Calculated results with some random noise added

| Formula | Case | Functional | Binding energy (isolated defects minus complex) for Fermi energy at the conduction band edge [eV] |
|---|---|---|---|
| monoclinic hafnium oxide | In–In complex (In<sub>Hf</sub>–In<sub>Hf</sub>) | approximate HSE06 | 0.03 |